# Neural-network predictions for materials that may not exist (not calculations)

We ran ML-r2SCAN on a learned potential's paths on Va(Er) migration in tetragonal erbium digermanate (ion charge: 2, path: the easiest) and found that its migration barrier is 2.52 eV.
When Na migration by the interstitial mechanism in NaGaTe2 (I-42d) (charge: 1, path: the easiest) is calculated with ML-HSE06 on a learned potential's paths, the migration barrier is 0.08 eV.
We ran ML-r2SCAN on a learned potential's paths on S migration by the interstitial mechanism in CdAsS3 (C2/m) (path: the easiest) and found that its migration barrier is 0.63 eV.
We ran ML-r2SCAN on a learned potential's paths on Mn migration by the interstitial mechanism in HoMn4Al8 (I4/mmm) (path: the easiest) and found that its migration barrier is 0.89 eV.